Estimates for ideal, clean interfaces

film of Sr(001) on YAlO3(100) by ML-predicted r²SCAN+rVV10 (remark: this method failed a lab check: a work of adhesion's change between two substrates) -> interfacial cleavage energy 0.89 J/m^2
P6_3cm YInO3(10-10) covered by I4_1/amd MoB(001) by ML-predicted r²SCAN+rVV10 (remark: this method failed a lab check: work of separation) -> work of separation (WoS) 1.58 J/m^2
P4_2/mnm CoGa3(100) covered by Fm-3m Al(100) by ML-predicted r²SCAN+rVV10 -> work of separation (WoS) 2.45 J/m^2
R-3m Ca2AsI(0001) covered by Fm-3m SrSe(100) by ML-predicted r²SCAN+rVV10 -> work of separation (WoS) 0.2 J/m^2
film of Cu(111) on Al-terminated AlB2(0001) by ML-predicted r²SCAN+rVV10 (remark: this method has passed no lab check, and failed one on pairs that react) -> interfacial cleavage energy 3.26 J/m^2
P2_1/m MoTe2(001) covered by Cmcm YSi(010) by ML-predicted r²SCAN+rVV10 -> work of separation (WoS) 1.28 J/m^2
Im-3m V(100) covered by Fm-3m LuS(100) by ML-predicted r²SCAN+rVV10 -> work of separation (WoS) 2.13 J/m^2
Pmmn RuB2(100) on P-3m1 ZrTe2(0001) by ML-predicted r²SCAN+rVV10 -> work of separation (WoS) 0.86 J/m^2
Fm-3m K2PtCl6(100) covered by P2_12_12_1 Ag2SiO3(001) by ML-predicted r²SCAN+rVV10 -> work of separation (WoS) 0.86 J/m^2
Fd-3m ZnAl2S4(110) covered by Pm-3m SrMg(110) by ML-predicted r²SCAN+rVV10 (remark: this method failed a lab check: work of separation) -> work of separation (WoS) 1.2 J/m^2
Fm-3m Ir(100) covered by R-3c Ti2O3(0001) by ML-predicted r²SCAN+rVV10 -> work of separation (WoS) 3.38 J/m^2
I4/m Ba2CaWO6(110) covered by Fm-3m TbAs(100) by ML-predicted r²SCAN+rVV10 (remark: this method failed a lab check: work of separation) -> work of separation (WoS) 1.46 J/m^2
I4/mmm BaO2(001) covered by R-3 La4Ti3O12(10-14) by ML-predicted r²SCAN+rVV10 -> work of separation (WoS) 0.74 J/m^2
I-42d SiO2(101) covered by R-3c TeO3(10-11) by ML-predicted r²SCAN+rVV10 -> work of separation (WoS) 2.85 J/m^2
P4_2/mnm SnO2(101) covered by Pnma NiSi(111) by ML-predicted r²SCAN+rVV10 (remark: this method failed a lab check: work of separation) -> work of separation (WoS) 2.39 J/m^2
R-3m RbDyS2(10-14) covered by Pmmn RuB2(100) by ML-predicted r²SCAN+rVV10 (remark: this method failed a lab check: work of separation) -> work of separation (WoS) 1.49 J/m^2
R-3m BaTiF6(01-12) covered by P2/c ZnWO4(010) by ML-predicted r²SCAN+rVV10 -> work of separation (WoS) 0.63 J/m^2
F-43m InAs(110) covered by R-3c NdAlO3(11-20) by ML-predicted r²SCAN+rVV10 -> work of separation (WoS) 0.77 J/m^2
I4/mmm Pa(110) covered by Pnma MoGe2(100) by ML-predicted r²SCAN+rVV10 -> work of separation (WoS) 3.51 J/m^2
film of Cu3Au(111) on BaWO4(101) by ML-predicted r²SCAN+rVV10 (remark: this method failed a lab check: a work of adhesion's change between two substrates) -> interfacial cleavage energy 0.52 J/m^2
P6_3/mmc InSe(0001) covered by P-3m1 AgScSe2(0001) by ML-predicted r²SCAN+rVV10 -> work of separation (WoS) 0.56 J/m^2
P63/mmc Hf2S(0001) on Pna21 BeSiN2(100) by ML-predicted r²SCAN+rVV10 (remark: this method failed a lab check: work of separation) -> work of separation (WoS) 3.34 J/m^2
F-43m BeTe(111)B covered by P6/mmm NbB2(0001) by ML-predicted r²SCAN+rVV10 (remark: this method failed a lab check: work of separation) -> work of separation (WoS) 2.23 J/m^2
R-3m RbDyO2(10-14) covered by R-3m RbNdS2(10-14) by ML-predicted r²SCAN+rVV10 -> work of separation (WoS) 0.68 J/m^2